ML-r²SCAN with HSE06's shift gives amorphous Ag17Zn7Te48S28 (remark: a learned potential made the glass; this method failed a lab check) an estimated Tauc gap of 0.47 eV.

ML-r²SCAN with HSE06's shift gives amorphous (PbO)₀.₅₃₁(La₂O₃)₀.₂₂₄(Al₂O₃)₀.₁₇₅(SiO₂)₀.₀₇ (remark: a learned potential made the glass; this method failed a lab check) an estimated Tauc gap of 3.15 eV.